ML estimates for possibly hypothetical materials:

ML-r2SCAN+rVV10 run on amorphous Bi69Nb25W6 oxide (remark: a learned potential made the glass) finished: formation energy = -1.89 eV/atom
ML-r2SCAN+rVV10 run on amorphous lanthanum magnesium zirconium oxide (Mg/(La+Mg+Zr) = 0.31, Zr/(La+Mg+Zr) = 0.25) (remark: a learned potential made the glass) finished: formation energy = -3.48 eV/atom